Estimated by a model fitted to DFT

crystal  theory  remark  interfacial work of separation [J/m2]
cubic ThSe (100) on cubic SrTe (100)  ML-r²SCAN+rVV10  this method failed a lab check: work of separation  0.4
Mo (110)–YTaO4 (−111) (M′-fergusonite type) interface  ML-r²SCAN+rVV10  this method failed a lab check: a work of adhesion's change between two substrates  1.7
hexagonal TaS2 (0001) on cubic Pd3Sn (100)  ML-r²SCAN+rVV10  -  1.9
tetragonal Ta3B2 (110) on tetragonal Zr2Ni (101)  ML-r²SCAN+rVV10  -  5
I41/amd YSi2(103) on P6/mmm BaAg5(10-10)  ML-r²SCAN+rVV10  -  1.5
Cmcm TaB(001) on Cmcm Nb2B3(010)  ML-r²SCAN+rVV10  -  4.8
orthorhombic Ga (111) on hexagonal C (0001)  ML-r²SCAN+rVV10  -  0.4
cubic Pt (110) on monoclinic Ni3Sn4 (100)  ML-r²SCAN+rVV10  -  4.1
tetragonal IrO2 (101) on monoclinic Ca3V2O8 (100)  ML-r²SCAN+rVV10  this method failed a lab check: work of separation  1.1
monoclinic MoO2 (100) on hexagonal Ru (0001)  ML-r²SCAN+rVV10  -  2.6
Fm-3m PtSn2(111) on P63/mmc Tc(0001)  ML-r²SCAN+rVV10  -  2.8
cubic TiRe (110) on cubic NaI (100)  ML-r²SCAN+rVV10  this method failed a lab check: work of separation  0.8
Pn-3m SiC2N4(100) on Fm-3m YN(100)  ML-r²SCAN+rVV10  -  1
cubic NbIr3 (100) on trigonal SrMg2As2 (0001)  ML-r²SCAN+rVV10  this method failed a lab check: work of separation  2.5
orthorhombic Ni2Ge (001) on tetragonal Pd4Se (100)  ML-r²SCAN+rVV10  -  3.7
P4/mmm FePt(100) on C2/m Sc2Si2O7(110)  ML-r²SCAN+rVV10  this method failed a lab check: work of separation  1